## InP (No. 216), phosphorus-site germanium, in the growth regime where the defect forms most readily
ML-r2SCAN with HSE06 band edges results
remark: further charges may be stable
ΔH_f (E_F = E_VBM + E_g/2): 0.76 eV

## BiErBa2O6 (No. 12), bismuth-site germanium
an ML model of the study of a defect (r2SCAN, against HSE06's band edges, with one trapped carrier's self-interaction removed) results
remark: further charges may be stable
ΔH_f of the defect at E_F = E_VBM + E_g/2 in its most favorable growth limit: 1.21 eV